Machine-learning estimates (not simulated directly)

Task: estimate the ML-r²SCAN+rVV10 result for Te69Ge17Sb14 glass (remark: a learned potential made the glass).
Answer: density ρ 5.62 g/cm3

Task: estimate the ML-r²SCAN result for Sc2ZrBC3 (space group P4/mmm).
Answer: predicted E_gap 0.00 eV

Task: estimate the ML-r²SCAN+rVV10 result for bilayer TaS3 (remark: this method failed a lab check).
Answer: energy per unit area required to separate the layers 0.345 J/m²

Q: What does ML-r²SCAN give for a (0 1 1) slab of Rb2Ga2O(PO4)2 (space group P-1)?
A: The E_vac − E_VBM is 6.33 eV.